Approximate values from a learned model for real and hypothetical materials.

With ML-HSE, we obtain for CaHg2SiTe2Se2 [C2, #5] an optical dielectric constant of 7.81.